Surrogate-model predictions

Pnma NaMgF3(001) on Pnma CaSnO3(001) by estimated r²SCAN+rVV10 -> interface separation energy 2.19 J m-2
LaAsTe (101)/cubic CuI (100) stack by estimated r²SCAN+rVV10 -> interface separation energy 0.56 J m-2
ThGe (100)/Au (111) stack by estimated r²SCAN+rVV10 -> interface separation energy 2.27 J m-2
Cd (0001) coating on anti-CdI2-type Ta<sub>2</sub>C (01−11) by estimated r²SCAN+rVV10 (remark: this method has passed no lab check, and failed one on pairs that react) -> work of interfacial separation per unit area 2.03 J m-2
LaZn (111)/BaSi<sub>2</sub>O<sub>5</sub> (100) stack by estimated r²SCAN+rVV10 (remark: this method failed a lab check: work of separation) -> interface separation energy 0.98 J m-2
I-42d CuInTe2(110) on Fm-3m SnTe(110) by estimated r²SCAN+rVV10 -> interface separation energy 0.63 J m-2
NbAu<sub>2</sub> (11-20)/BAs (110) stack by estimated r²SCAN+rVV10 (remark: this method failed a lab check: work of separation) -> interface separation energy 2.43 J m-2
RhSi (110)/ZnSiAs<sub>2</sub> (110) stack by estimated r²SCAN+rVV10 (remark: this method failed a lab check: work of separation) -> interface separation energy 1.41 J m-2
bcc W (110)/InGaO<sub>3</sub> (0001) stack by estimated r²SCAN+rVV10 (remark: this method failed a lab check: work of separation) -> interface separation energy 2.53 J m-2
PbI<sub>2</sub> (0001) [4H polytype]/LaCuOSe (100) stack by estimated r²SCAN+rVV10 -> interface separation energy 0.29 J m-2
TiIr<sub>3</sub> (110)/Ir<sub>4</sub>Si<sub>5</sub> (001) stack by estimated r²SCAN+rVV10 -> interface separation energy 5.23 J m-2
PdCoO<sub>2</sub> (0001)/Pb<sub>2</sub>ZrTiO<sub>6</sub> (110) [perovskite (100)] stack by estimated r²SCAN+rVV10 (remark: this method failed a lab check: work of separation) -> interface separation energy 2.23 J m-2